Values estimated by a neural network for materials that may not exist.

ML-r²SCAN+rVV10 predicts that orthorhombic Tl2CdSiO4 (Pmn2_1) has an electron effective mass of 0.48 m_e.
ML-r²SCAN+rVV10 predicts that triclinic Rb2SnS3 (P-1) has a hole mass of 4.2 m_e.